Approximate values: calculated results with some random noise added.

Turning to the Zr–H complex (Zr_Al–Hᵢ) in AlN, the approximate r²SCAN transition level above valence band (0/-1) amounts to 5.23 eV.
For the electron barrier from the first layer into the second for the β-AlGaO₃/β-Al₀.₅Ga₁.₅O₃ interface, (−201) orientation, at the in-plane lattice constant of β-Al₀.₂₅Ga₁.₇₅O₃, the approximate dielectric-dependent hybrid with spin–orbit coupling value is about -0.50 eV.
The approximate r²SCAN+rVV10 with HSE06 band edges conduction offset (film less substrate) for Fm-3m K2SiF6(110) on Pbam Bi2Al4O9(010) is 2.78 eV.
For a system consisting of the Ru (10-13) GB with V_Ru (loose site), the approximate r²SCAN (Ansatz, on a learned potential's structure, mesh ang: 45) segregation energy per defect is -0.28 eV.
Approximate r²SCAN predicts the metastable transition level above valence band (-2/-3) for the Sn–Sn complex (SnHf–SnHf) in monoclinic HfO₂ to be 3.9 eV.
If you need the unrelaxed work of separation for a NiTe₂ contact to monolayer SnS₂, approximate r²SCAN+rVV10 gives 0.2 J/m².
Density functional theory with approximate HSE puts the transition level above valence band (-1/-3) for the F–Sr complex (FO–SrHf) in ordered Hf₀.₅Zr₀.₅O₂ (No. 7, ordered alloy) at 5.73 eV.
Method: approximate r²SCAN; property: lowest energy found relative to the nearest pair (charge +2, 4.44 Å apart); structure: the Cl–F complex (ClS–FS) in 2H-MoS₂ (remark: Cl_S–F_S(+2) has its parts in two layers); value: about 0.62 eV.
Approximate HSE predicts the binding energy (positive if they attract) (Fermi level at the valence band's top) for the N–Zn complex (NAs–ZnGa) in AsGa to be about -0.06 eV.
This section concerns the Li–Zn complex (LiGa–ZnGa) in GaN, whose transition level below conduction band (-2/-3) in approximate HSE is 1.59 eV.
For the partition energy (inside In0.5Al0.5P less inside In0.5Ga0.5P) for Sb substituting for P at the In₀.₅Al₀.₅P/In₀.₅Ga₀.₅P(001) heterointerface (1.55 × 10¹⁴ atoms per square centimeter), the approximate r²SCAN value is 0.3 eV.
For the Zn–vacancy complex (ZnGa–VGa) in beta-Ga₂O₃ (No. 12) (remark: Zn_Ga–v_Ga(-3) may not be converged; Zn_Ga–v_Ga(-4) may not be converged; Zn_Ga–v_Ga can rearrange into a lower defect), the transition level below conduction band (-3/-4) at the approximate HSE level of theory is about 1.25 eV.
